Machine-learning estimates, not calculations

ML-predicted HSE06 run on wurtzite AlN, molybdenum replacing an aluminum atom next to an extra, interstitial hydrogen atom (remark: shallow levels aren't counted) finished: ε(-1/-2) − E_V = 5.25 eV
ML-estimated HSE06 run on wurtzite BeO, Se substituting for O as a nearest neighbour of substitutional N on the O site (remark: shallow levels aren't counted) finished: ε(0/-1) above the valence band maximum = 3.29 eV
ML-HSE06 run on β-Ga2O3, Mn_Ga-Li_i pair (remark: shallow levels aren't counted) finished: +1/0 level relative to the VBM = 2.28 eV
ML-estimated HSE06 run on MgO [Fm-3m], As at a site normally held by O paired with Ti occupying one Mg site at nearest-neighbour distance (remark: shallow levels aren't counted) finished: transition level above valence band (+2/+1) = 1.58 eV
ML-HSE06 run on 4H-SiC, F on C's site next to Nb on C's site (remark: shallow levels aren't counted) finished: thermodynamic charge transition level (0/-1) from the valence band = 3 eV
ML-HSE06 run on crystalline InGaZnO4, with Ga and Zn ordered in rows, B_In-Ca_Zn complex (remark: shallow levels aren't counted) finished: +1/0 level relative to the VBM = 0.51 eV
surrogate HSE06 run on HfZrO4 [Pc], F atom at an interstitial site beside a V_Hf vacancy, an ordered alloy (remark: shallow levels aren't counted) finished: position of the -1/-3 level above the VBM = 1.97 eV
estimated HSE06 run on zircon (ZrSiO4), Ca_Zr-Sn_Zr complex (remark: shallow levels aren't counted) finished: transition level for 0/-2 relative to the VBM = 1 eV